Formula & Symmetry & Theory & Cohesive energy per atom [eV/atom] \\
\hline
Hg$_4$CdO$_5$ & I4/m & ML-DFT (r2SCAN) & 2.38 \\
Cr$_3$CaNa$_4$O$_{12}$ & I$\bar{4}$2d & ML-DFT (r2SCAN) & 4.73 \\
GaNi$_3$La$_2$Ge$_4$ & P$\bar{4}$m2 & ML-DFT (r2SCAN) & 4.72 \\
CuPd$_3$Ni$_4$ & R$\bar{3}$m & ML-DFT (r2SCAN) & 4.32 \\